{"formula": "MnTiO3(0001) [R-3] on top of ZnF2(100) [P4_2/mnm]", "xc": "ML-r2SCAN+rVV10", "remark": "this method failed a lab check", "interfacial work of separation [J/m^2]": 0.67}
{"formula": "Au(111) [Fm-3m] on top of CaMoO4(101) [I4_1/a], lattice match 2", "xc": "ML-r2SCAN+rVV10", "remark": "this method failed a lab check", "interfacial work of separation [J/m^2]": 0.51}
{"formula": "ThSe(100) [Fm-3m] on top of Li3Sb(110) [Fm-3m]", "xc": "ML-r2SCAN+rVV10", "remark": "this method failed a lab check", "interfacial work of separation [J/m^2]": 0.86}
{"formula": "SrTiO3(100) [Pm-3m] on top of InP(111)B [F-43m], lattice match 3", "xc": "ML-r2SCAN+rVV10", "remark": "this method failed a lab check", "interfacial work of separation [J/m^2]": 1.14}